Approximate values: calculated results with some random noise added.

For monolayer Bi₂Te₃ stacked on monolayer MoSi₂N₄, we find the approximate r2SCAN+rVV10 with HSE06 band edges conduction band offset (top layer relative to the bottom layer) to be -1.4 eV.
Within the approximate HSE06+SOC approximation, the conduction band offset (second layer relative to the first layer) for the Ge/Si₀.₃₁₂₅Ge₀.₆₈₇₅ heterojunction on a (001) Si₀.₂₅Ge₀.₇₅ substrate takes the value about -0.13 eV.
Evaluating the vacancy–solute binding energy (positive values indicate attraction) for V_{Ir}-mediated Ti_{Ir} diffusion in fcc iridium with approximate DFT-r2SCAN gives -0.25 eV.
Based on approximate DFT-r2SCAN, the upper limit of the migration energy within the (1 0 0) plane for N migration by the vacancy mechanism in HfO2 (P21/c, monoclinic, on O's site, paired with a vacancy of O, charge -1) is estimated at 3.4 eV.
Modelling Ge on Al's site next to Si on Al's site in wurtzite AlN (P63mc) with approximate DFT-r2SCAN, one finds that the metastable charge-state transition level (0/-) referenced to the VBM is about 4.92 eV.
Approximate DFT-r2SCAN puts the upper-bound estimate of the three-dimensional migration energy barrier for nitrogen interstitial migration in diamond-cubic elemental silicon (1+ charge state) (remark: The lowest form's or the saddle's largest moves, in the smaller cell and then in HSE06, add up to over 0.8 Å, so HSE06's value is less sure) at 1.1 eV.
In the case of V_{Si}-mediated O_{Si} diffusion in 3C-carborundum (neutral charge state, unpaired electrons: 2) (remark: The search reached its limit of time before it had tried every likely hop, so a lower path is likelier than usual; In r2SCAN the search met a form with two or more host atoms on other elements' sites, 4.7 eV under the path's top; The r2SCAN search in 128 sites also met a path whose top is at only about 6.1 eV; If the spin changes on the way, to 0 unpaired electrons, the barrier in r2SCAN could be as low as 4.90 eV, or lower if opposite spins part; If the spin changes on the way, to 0 unpaired electrons, the barrier in HSE06 could be as low as 5.23 eV, or lower if opposite spins part; In r2SCAN, in the smaller cell, this record's own spin lies at only 5.03 eV at the highest saddle of the path with 0 unpaired electrons), the maximum E_saddle among steps that move the dopant from approximate DFT-r2SCAN is about 7.16 eV.
